O4PtTl2 (P4/ncc) was studied in ML-r²SCAN, where its absorptive part of the interband relative permittivity at 1 eV equals 5.9.